Surrogate-model predictions

formula; theory; work of separation W_sep [J m-2]
I4/mcm W5Si3(101) on I4/mcm TiSb2(112); ML-r2SCAN+rVV10; 2.83